# ML estimates (not simulated directly)

an ML model of the study of a defect (r2SCAN+rVV10, against HSE06's band edges) run on tetragonal Ag₂BeGeSe₄ (space group I-4, no. 82), Pt substitutional on Ge (PtGe) (remark: further charges may be stable) finished: defect formation energy at mid-gap under the most favorable growth conditions = 2.02 eV
ML-r2SCAN+rVV10 with HSE06 band edges run on tetragonal digallium pentatelluride (space group I4/m, no. 87), Sb substitutional on Te (SbTe), at the allowed chemical potentials that minimize its formation energy (remark: further charges may be stable) finished: formation energy ΔEf with the Fermi level at the center of the bandgap = 0.68 eV
ML-r2SCAN+rVV10 with HSE06 band edges run on rhombohedral MgGa₂Se₂S₂ (space group R-3m, no. 166), Cu substitutional on Ga (CuGa), at the allowed chemical potentials that minimize its formation energy (remark: further charges may be stable) finished: formation energy ΔEf with the Fermi level at the center of the bandgap = 0.82 eV
an ML model of the study of a defect (r2SCAN, against HSE06's band edges, with one trapped carrier's self-interaction removed) run on orthorhombic GeB₄O₇ (space group Pmn2₁, no. 31), Ag substitutional on O (AgO) (remark: further charges may be stable) finished: defect formation energy at mid-gap under the most favorable growth conditions = 5.47 eV
ML-r2SCAN with HSE06 band edges run on rhombohedral AgGePSe (space group R3m, no. 160), P on the Se site (PSe), at the allowed chemical potentials that minimize its formation energy (remark: further charges may be stable) finished: formation energy ΔEf with the Fermi level at the center of the bandgap = 0.84 eV
ML-r2SCAN with HSE06 band edges run on monoclinic SrGa₂Ge₂O₈ (space group C2/c, no. 15), Pd substitutional on Ga (PdGa), at the allowed chemical potentials that minimize its formation energy (remark: further charges may be stable) finished: formation energy ΔEf with the Fermi level at the center of the bandgap = 2.24 eV
ML-r2SCAN with HSE06 band edges run on tetragonal lithium metaborate, H interstitial (Hᵢ), at the allowed chemical potentials that minimize its formation energy (remark: further charges may be stable) finished: formation energy ΔEf with the Fermi level at the center of the bandgap = 3.05 eV
an ML model of the study of a defect (r2SCAN, against HSE06's band edges) run on monoclinic CaPdO₂ (space group C2/m, no. 12), F interstitial (Fᵢ) (remark: further charges may be stable) finished: defect formation energy at mid-gap under the most favorable growth conditions = 1.55 eV
ML-r2SCAN+rVV10 with HSE06 band edges run on orthorhombic YInS₃ (space group Cmc2₁, no. 36), N substitutional on S (NS), at the allowed chemical potentials that minimize its formation energy (remark: further charges may be stable) finished: formation energy ΔEf with the Fermi level at the center of the bandgap = 2.05 eV
ML-r2SCAN with HSE06 band edges run on monoclinic SrYF₅ (space group C2/c, no. 15), H interstitial (Hᵢ), at the allowed chemical potentials that minimize its formation energy (remark: further charges may be stable) finished: formation energy ΔEf with the Fermi level at the center of the bandgap = 1.37 eV
an ML model of the study of a defect (r2SCAN, against HSE06's band edges) run on tetragonal CuZn₂AlTe₄ (space group I-42m, no. 121), Pd substitutional on Al (PdAl) (remark: further charges may be stable) finished: defect formation energy at mid-gap under the most favorable growth conditions = 1.14 eV
ML-r2SCAN+rVV10 with HSE06 band edges run on monoclinic InAl₂Sb₃ (space group Cc, no. 9), In-site vacancy (VIn), at the allowed chemical potentials that minimize its formation energy (remark: further charges may be stable) finished: formation energy ΔEf with the Fermi level at the center of the bandgap = 1.99 eV
ML-r2SCAN with HSE06 band edges run on Ca3Cd3Te2O12 (space group Ia-3d), Cd on Ca's site, in the growth that favours it most (remark: further charges may be stable) finished: formation energy ΔEf with the Fermi level at the center of the bandgap = 0.27 eV
an ML model of the study of a defect (r2SCAN, against HSE06's band edges) run on orthorhombic LiCrS₂ (space group F222, no. 22), Zn substitutional on Li (ZnLi) (remark: further charges may be stable) finished: defect formation energy at mid-gap under the most favorable growth conditions = 0.34 eV
ML-r2SCAN with HSE06 band edges run on rhombohedral tristrontium tungstate (space group R-3, no. 148), Cl substitutional on O (ClO), at the allowed chemical potentials that minimize its formation energy (remark: further charges may be stable) finished: formation energy ΔEf with the Fermi level at the center of the bandgap = 0.22 eV
an ML model of the study of a defect (r2SCAN+rVV10, against HSE06's band edges, with one trapped carrier's self-interaction removed) run on Ta2W2O11 (space group R-3m), interstitial Rh (remark: further charges may be stable) finished: defect formation energy at mid-gap under the most favorable growth conditions = 0.22 eV
ML-r2SCAN+rVV10 with HSE06 band edges run on monoclinic PbScAlS₄ (space group Pm, no. 6), S self-interstitial (Sᵢ), at the allowed chemical potentials that minimize its formation energy (remark: further charges may be stable) finished: formation energy ΔEf with the Fermi level at the center of the bandgap = 1.03 eV
an ML model of the study of a defect (r2SCAN+rVV10, against HSE06's band edges) run on monoclinic bismuth disulfide (space group C2/m, no. 12), Pb substitutional on Bi (PbBi) (remark: further charges may be stable) finished: defect formation energy at mid-gap under the most favorable growth conditions = 0.09 eV
ML-r2SCAN with HSE06 band edges run on monoclinic Bi₃O₄F (space group P2₁/c, no. 14), O-site vacancy (VO), at the allowed chemical potentials that minimize its formation energy (remark: further charges may be stable) finished: formation energy ΔEf with the Fermi level at the center of the bandgap = 0.38 eV
ML-r2SCAN with HSE06 band edges run on valentinite (antimony sesquioxide), Sb self-interstitial (Sbᵢ), at the allowed chemical potentials that minimize its formation energy (remark: further charges may be stable) finished: formation energy ΔEf with the Fermi level at the center of the bandgap = 2.54 eV
ML-r2SCAN with HSE06 band edges run on cubic Er₃Cu₃Sb₄ (space group I-43d, no. 220), Sb-site vacancy (VSb), at the allowed chemical potentials that minimize its formation energy (remark: further charges may be stable) finished: formation energy ΔEf with the Fermi level at the center of the bandgap = 2.75 eV
an ML model of the study of a defect (r2SCAN, against HSE06's band edges) run on sinoite (disilicon dinitride oxide), F substitutional on O (FO) (remark: further charges may be stable) finished: defect formation energy at mid-gap under the most favorable growth conditions = 1.68 eV
an ML model of the study of a defect (r2SCAN, against HSE06's band edges) run on InAlN2 (space group Pmc21), interstitial H (remark: further charges may be stable) finished: defect formation energy at mid-gap under the most favorable growth conditions = 0.83 eV
ML-r2SCAN with HSE06 band edges run on orthorhombic silicon(IV) oxide (space group C222₁, no. 20), N substitutional on Si (NSi), at the allowed chemical potentials that minimize its formation energy (remark: further charges may be stable) finished: formation energy ΔEf with the Fermi level at the center of the bandgap = 6.40 eV
ML-r2SCAN with HSE06 band edges run on tetragonal lithium aluminum diselenide (space group I-42d, no. 122), Al on the Se site (AlSe), at the allowed chemical potentials that minimize its formation energy (remark: further charges may be stable) finished: formation energy ΔEf with the Fermi level at the center of the bandgap = 3.45 eV
ML-r2SCAN with HSE06 band edges run on hexagonal zinc monosulfide (space group P6₃mc, no. 186), Cu substitutional on Zn (CuZn), at the allowed chemical potentials that minimize its formation energy (remark: further charges may be stable) finished: formation energy ΔEf with the Fermi level at the center of the bandgap = 0.01 eV
ML-r2SCAN with HSE06 band edges run on monoclinic Mg₃Cu₄Bi₆Pd₃O₂₂ (space group Pc, no. 7), O-site vacancy (VO), at the allowed chemical potentials that minimize its formation energy (remark: further charges may be stable) finished: formation energy ΔEf with the Fermi level at the center of the bandgap = 0.88 eV
ML-r2SCAN+rVV10 with HSE06 band edges run on Sc3AuSnSe7 (space group Pca21), Al on Sn's site, in the growth that favours it most (remark: further charges may be stable) finished: formation energy ΔEf with the Fermi level at the center of the bandgap = 0.19 eV
ML-r2SCAN+rVV10 with HSE06 band edges run on tetragonal AgIn₃P₂Se₂ (space group P-4m2, no. 115), Se-site vacancy (VSe), at the allowed chemical potentials that minimize its formation energy (remark: further charges may be stable) finished: formation energy ΔEf with the Fermi level at the center of the bandgap = 1.68 eV
ML-r2SCAN with HSE06 band edges run on Ga4SiO8 (space group C2/m), S on O's site, in the growth that favours it most (remark: further charges may be stable) finished: formation energy ΔEf with the Fermi level at the center of the bandgap = 1.28 eV
ML-r2SCAN with HSE06 band edges run on tetragonal Cu₂InBSe₄ (space group I-4, no. 82), Fe substitutional on B (FeB), at the allowed chemical potentials that minimize its formation energy (remark: further charges may be stable) finished: formation energy ΔEf with the Fermi level at the center of the bandgap = 0.08 eV
ML-r2SCAN+rVV10 with HSE06 band edges run on orthorhombic KCuS (space group Pnma, no. 62), Cl substitutional on S (ClS), at the allowed chemical potentials that minimize its formation energy (remark: further charges may be stable) finished: formation energy ΔEf with the Fermi level at the center of the bandgap = 2.46 eV